Estimated by a model fitted to DFT

Formula & Space group & Case & Functional & Remark & Result \\
\hline
zinc-blende AlAs & F-43m & complex of the Be-on-Al substitution and Zr at a site normally held by Al at nearest-neighbour separation & surrogate HSE06 & shallow levels aren't counted & 0/-1 level below the conduction band minimum 0.01 eV \\
quartz (SiO2) & P3221 & nearest-neighbor pair of interstitial H and Al on the Si site & ML-predicted HSE06 & - & Fermi-level-dependent binding energy at the valence band's top 0.33 eV \\
cubic diamond (C) & - & Be occupying one C site and one Be atom in place of a host C atom side by side & estimated HSE06 & - & fixed-charge binding energy for Be_C(-1) + Be_C(0) → Be_C–Be_C(-1) 3.39 eV \\
polar orthorhombic HfO2 & - & complex of lithium at a hafnium site and sodium substituting for hafnium & ML-predicted HSE06 & shallow levels aren't counted & -2/-4 thermodynamic level (from VBM) 2.01 eV \\
β-Si3N4 & - & complex formed by a substitutional Br impurity at the N site and interstitial vanadium & ML-HSE06 & - & E_b ((Br_N-vanadium_i)^{-3} from Br_N^{-2} + vanadium_i^{-1}, energy released on pairing) 0.63 eV \\
wurtzite ZnO & - & one Sn atom in place of a host Zn atom immediately neighbouring a single Ga atom replacing Zn & ML-estimated HSE06 & shallow levels aren't counted & +3/+2 charge-state transition energy above the VBM 1.96 eV \\
w-AlN & - & nearest-neighbor pair of S in place of one N atom and Nb on the Al site & estimated HSE06 & - & association energy for Nb_Al(-1) + S_N(0) → Nb_Al–S_N(-1) 1.68 eV \\
4H-SiC & - & single Si atom replacing C as a nearest neighbour of one Zr atom in place of a host Si atom & estimated HSE06 & shallow levels aren't counted & +1/0 transition level relative to the CBM (downward) 2.34 eV \\
TiO2 & - & Fe in interstitial configuration with charge +2, rutile & surrogate r2SCAN & - & energy barrier for diffusion (excluding formation) 1.1 eV \\
β-Ga2O3 & - & Be_Ga-Cd_Ga complex & ML-estimated HSE06 & shallow levels aren't counted & +1/0 level relative to the VBM 0.62 eV \\
ZnTe & F-43m & Mo atom at an interstitial site, q = +1, zinc-blende & surrogate r2SCAN & - & energy barrier for diffusion (excluding formation) 1 eV \\
wurtzite GaN & - & Hf on Ga's site next to interstitial N & ML-predicted HSE06 & shallow levels aren't counted & +1/0 level relative to the VBM 1.7 eV \\
HfSiO4 & I41/amd & migration of interstitial Pt, zircon-type, charge +1 & ML-estimated r2SCAN & - & long-range migration barrier 0.84 eV \\
alpha-SnO & P4/nmm & interstitial Cr next to interstitial vanadium (V, which isn't a vacancy) & ML-hybrid DFT (HSE06) & - & binding energy (positive if they attract) (between neutral defects) 0.89 eV \\
hexagonal La2O3 & P-3m1 & Nb_La substitution next to Sr at a La site & surrogate HSE06 & - & binding energy (Fermi level at the conduction band's bottom) -0.05 eV \\
fluorite CaF2 & - & nearest-neighbour configuration of W substituting for Ca and a single S atom replacing F & surrogate HSE06 & - & binding energy for S_F(-1) + W_Ca(+1) → S_F–W_Ca(0) 1.79 eV \\
monoclinic ZrO2 & - & Ti substituting for Zr with the Fe_i defect as its nearest neighbour & estimated HSE06 & - & binding energy (positive if they attract) (Ti_Zr(0) + Fe_i(+3) → Ti_Zr–Fe_i(+3)) 0.4 eV \\
zinc-blende GaSb & F-43m & Te on the Sb site beside substitutional S on the Sb sublattice & surrogate HSE06 & - & binding energy (positive if they attract) (between neutral defects) 0.44 eV \\
bixbyite In2O3 & - & gallium in place of one oxygen atom paired with hafnium replacing an indium atom & surrogate HSE06 & shallow levels aren't counted & energy of the +6/+4 transition below the conduction band bottom 1.54 eV \\
CoSi2 & - & substitutional Re on the Si sublattice diffusing with a Si vacancy, fluorite-type & surrogate r2SCAN & - & migration barrier 2.33 eV \\
Si-I & - & Ag_Si-Sb_Si complex & ML-HSE06 & - & complex binding energy for total charge 0 0.76 eV \\
BN & F-43m & C_B-Si_B complex & ML-predicted HSE06 & - & binding energy in the neutral charge state 2.17 eV \\
bixbyite Y2O3 & - & nearest-neighbor pair of a Ni interstitial and Al in place of one Y atom & surrogate HSE06 & shallow levels aren't counted & position of the -1/-2 level above the VBM 5.39 eV \\
2H-WS2 & P63/mmc & interstitial Li beside substitutional Zn on the W sublattice & ML-estimated HSE06 & - & binding energy of the 0 complex 0.75 eV \\